Surrogate-model predictions for known or invented materials (not first-principles results)

Within ML-r2SCAN with HSE06's shift, a-HfO$_2$-La$_2$O$_3$-TiO$_2$-Al$_2$O$_3$ (molar ratio 44.6:14:28:13.4) (remark: a learned potential made the glass; this method failed a lab check) is found to have an estimated Tauc gap of 4.51 eV.
β-Ga$_2$O$_3$(001) covered by RuZn$_3$ was studied in ML-r2SCAN, where its energy per unit interface area equals 1.25 J m⁻².
Within ML-r2SCAN, AuRh$_6$Pd$_6$IrFe$_{10}$ (space group P-4m2) is found to have a ΔH$_f$ of -0.13 eV/atom.
Within ML-r2SCAN+rVV10, a Tl(0001) contact to 1L-WSSe (Se side down) is found to have an unrelaxed work of separation W$_{sep}$ of 0.41 J m⁻².
Within ML-r2SCAN, YScMg2Au4 (space group R-3m) is found to have an estimated band gap E$_g$ of 0.00 eV.
Within ML-r2SCAN, Ba2Sr5Au4 (space group C2/m) is found to have an estimated band gap E$_g$ of 0.00 eV.
CrSi$_4$O$_{11}$ (space group P1) was studied in ML-r2SCAN+U and HSE06, where its high-frequency dielectric constant ε$_∞$ equals 2.51.
Within ML-r2SCAN+rVV10, I4/mmm Ba2ZrS4(110) on P-3m1 PdTe2(0001) (remark: this method failed a lab check) is found to have a W$_{sep}$ of 0.45 J m⁻².